Neural-network predictions for materials that may not exist (not simulated directly)

formula & space group & method & remark & result \\
\hline
rhombohedral La4MgZn2Al & No. 166 & ML-DFT (r2SCAN) & - & plasma energy 2.84 eV \\
a-Ti0.5Al0.5O1.75 & - & ML-r2SCAN with HSE06's shift & a learned potential made the glass; this method failed a lab check & estimated Tauc optical gap 4.18 eV \\